Estimates, from a fitted model

For each compound: ML-estimated Poisson's ratio ν; ML-estimated mean atomic volume [Å³]; ML-estimated formation enthalpy [eV/atom]; ML-estimated fusion temperature [kelvin]; ML-estimated microhardness [gigapascals]
Zr₂Ce₂O₇: 0.29 13.85 -3.9 2600 11
AlCu₀.₈₅Co₀.₁₅PO₅: 0.32 12.27 -2.5 1500 7.8
Nb₂CaN₄ (space group Cmcm, #63): 0.25 11.81 -1.2 2000 13
Ir₀.₆₅₆₆Rh₀.₀₁₃₄S₂: 0.21 16.50 -0.47 1400 10